## Pm-3m KZnF3(100) on Fm-3m Pt(110)
ML-r2SCAN+rVV10 results
remark: this method failed a lab check
separation work: 1.14 J/m²

## fcc nickel(111) deposited on monoclinic hexaindium heptasulfide (001)
ML-r2SCAN+rVV10 results
remark: this method failed a lab check
separation work: 1.74 J/m²

## Pnma BaI2(001) on Ibam Ba2ZnAs2(010)
ML-r2SCAN+rVV10 results
remark: this method failed a lab check
separation work: 0.53 J/m²

## trigonal titanium diselenide (0001) deposited on rhombohedral ScAlCO(01-12)
ML-r2SCAN+rVV10 results
remark: this method failed a lab check
separation work: 0.76 J/m²